Neural-network predictions for possibly hypothetical materials (not calculations).

Formula, Symmetry, Functional, Result
LaMnFeO5, I-4, "ML-HSE06, on the structure from r2SCAN+U", high-frequency relative permittivity 5.2
SnSi, P63mc, ML-r²SCAN, high-frequency dielectric constant ε∞ (r2SCAN) 13
Co1 O6 Rh1 Y2, P21/c, ML-HSE06, high-frequency relative permittivity 5.8
Y2TcSn2ClF17, C2/c, ML-r2SCAN and r2SCAN+rVV10, high-frequency relative permittivity 2.4
C6H9N15O4, P-1, ML-r²SCAN, high-frequency dielectric constant ε∞ (r2SCAN) 3.0
O10 Sr1 Ti5 Zr1, P-1, "ML-HSE06, on the structure from r2SCANh", high-frequency dielectric constant (HSE06) 5.3
RbHSO4, P1, ML-HSE06, high-frequency relative permittivity 2.1
Ag1 Mg2 S1 Te3 Tm1, P1, ML-r2SCAN and r2SCAN+rVV10, high-frequency relative permittivity 6.7
As2 Ba1 S6 Si1, P21/c, ML-r²SCAN, high-frequency dielectric constant ε∞ (r2SCAN) 5.3
Mg3 Se1 Te2, Immm, ML-r²SCAN, high-frequency dielectric constant ε∞ (r2SCAN) 7.1
S1 Si1 Te1, P21/c, ML-r2SCAN and r2SCAN+rVV10, high-frequency relative permittivity 5.7
Ca3GaP3, Cmce, ML-HSE06, high-frequency relative permittivity 7.7
Ge1 H2 O3, Cmc21, ML-r²SCAN, high-frequency dielectric constant ε∞ (r2SCAN) 2.7
TlInS2, C2/c, ML-r2SCAN and r2SCAN+rVV10, high-frequency relative permittivity 6.8
CsRbTl2Br8, I4/mmm, ML-HSE06, high-frequency relative permittivity 3.4
Ba1 Be1 Br1 I6 Li1 Na2, Cmc21, ML-r²SCAN, high-frequency relative permittivity 3.4